Estimates for ideal, clean interfaces

{"formula": "Pnma SrCO3(100) on P63/mmc MgMoN2(0001)", "xc": "surrogate r²SCAN+rVV10", "interfacial work of separation [J/m2]": 1.1}
{"formula": "TaB(010) deposited on KH(110)", "xc": "surrogate r²SCAN+rVV10", "remark": "this method failed a lab check: work of separation", "interfacial work of separation [J/m2]": 1.3}
{"formula": "La3TaO7(001) deposited on La2Hf2O7(110)", "xc": "surrogate r²SCAN+rVV10", "interfacial work of separation [J/m2]": 1.6}
{"formula": "HfC(100) deposited on K2PtS2(001)", "xc": "surrogate r²SCAN+rVV10", "remark": "this method failed a lab check: work of separation", "interfacial work of separation [J/m2]": 0.4}